Machine-learning estimates, not calculations

Q: What does estimated r2SCAN+rVV10 give for Al3Sc(111) on MgTiO3(0001) (ilmenite structure) (remark: this method failed a lab check: a work of adhesion's change between two substrates)?
A: The work of separation is 0.97 J/m².